V6CoIn [Pm-3] / ML-r2SCAN / bulk resistivity × electron mean free path: 15.8 ×10⁻¹⁶ Ω m²
tetragonal Pd₅Y₄ intermetallic [No. 139] / ML-r2SCAN / bulk resistivity × electron mean free path: 17.4 ×10⁻¹⁶ Ω m²